Please note that all values here are machine-learned estimates of the indicated method's results, not actual calculations or measurements. Some random noise has been added.

For reference, the ML-HSE06 incremental interstitial binding energy for the complex formed when an interstitial Cu atom joins a complex of one vacancy and two Sn on adjoining lattice sites in Si (Fd-3m) (remark: all defects neutral) is 2.90 eV.
The predicted segregation energy per dopant atom for an interface between Ir2Si and SiGe(001) containing an interstitial B atom (remark: an idealized interface), using ML-r2SCAN, is -2.4 eV.
If ML-r2SCAN is used for La on Si(110) with interstitial Cr at the interface (remark: an idealized interface), the resulting energy of segregation (dopant at the optimal interface site minus dopant in the semiconductor) is -1.8 eV.
System: a pair of adjacent defects in ZnO comprising one Fe atom in an interstitial position and one Li atom in an interstitial position; functional: ML-HSE06; pair dissociation energy (energy needed to split the neutral pair into isolated neutral defects): about 0.90 eV.
Entry for one Ge atom in place of a host Zr atom and the Ti interstitial side by side in ZrSiO4 (I41/amd) (remark: all defects neutral): ML-HSE06 defect-defect binding energy = 4.14 eV.
For Bi substituting for Si in the interfacial region of NbIr/Si(110) (remark: an idealized interface), the ML-r2SCAN interface segregation energy (lowest-energy interface site minus semiconductor bulk site) is -1.4 eV.
Within ML-HSE06, the neutral-interstitial binding energy for the Co_i defect bound to a vacant site bordered by one As in substitutional positions in Si comes to 4.02 eV.
Modelling In(101) on LiF(001) (rock salt structure) with 1.17 ML of Cl where the two meet (remark: this method failed a lab check: a work of adhesion's change between two substrates) with ML-r2SCAN+rVV10, one finds that the relaxed work of separation (cost per unit area of detaching the film, with the impurity on the more favourable face) is 0.3 J/m².
In this work, the binding energy (separated minus paired, all defects neutral) for a complex of a single Ag atom replacing Ge and an interstitial Nb atom at nearest-neighbour separation in Ge at the ML-HSE06 level is 2.02 eV.
The predicted relaxed work of separation (cost per unit area of detaching the film, with the impurity on the more favourable face) for the Cu(111)/Ni2Si(210) (Co2Si structure) boundary decorated with 8.1e14 S atoms per square centimetre (remark: this method has passed no lab check, and failed one on pairs that react), using ML-r2SCAN+rVV10, is 1.4 J/m².
Method: ML-r2SCAN; property: interface segregation energy (referenced to the dopant inside the semiconductor, negative if the best interface site attracts it); structure: an interface between Zr5Ge3 (Mn5Si3 type) and Ge(111) containing an extra O atom between lattice sites (remark: an idealized interface); value: -1.35 eV.
The entry for an overlayer of Au(111) on Sr-ended SrHfO3(101) (orthorhombic perovskite structure) with Cl impurities at 1.1e15 cm⁻² at the buried interface (remark: not checked against measurements) records the ML-r2SCAN relaxed work of adhesion as about 0.8 J/m².
Next is the vacancy-centred Ga2C2V cluster in germanium (remark: all defects neutral), where ML-HSE06 puts the total binding energy at 1.1 eV.
In ML-HSE06, the pair binding energy (neutral charge states, negative if unbound) associated with the nearest-neighbour configuration of a single N adatom and a single Pt atom replacing Mo in monolayer MoSe2 is about 1.3 eV.
Property: relaxed interfacial work of separation; system: Rh(001)/Al2O3(0001) (corundum structure) with H at an areal density of 12.3 nm^-2 between film and substrate (remark: not checked against measurements); ML-r2SCAN value: 0.9 J/m2.
For N at a site normally held by Se immediately neighbouring one Nb atom adsorbed on the sheet in monolayer WSe2, we find the ML-HSE06 neutral-pair binding energy (positive when the pair is more stable than its separate neutral parts) to be 1.76 eV.
For an extra Pd atom between lattice sites and one Cl atom in an interstitial position in adjacent positions in the germanium lattice, ML-HSE06 gives the defect binding energy (pair and separate parts all uncharged, positive means bound) as about 0.8 eV.
Method: ML-r2SCAN; property: minimum segregation energy (interface minus semiconductor interior, at the most favourable site); structure: NbGe2 on Si(001) with substitutional N at the interface (remark: an idealized interface); value: -2.28 eV.
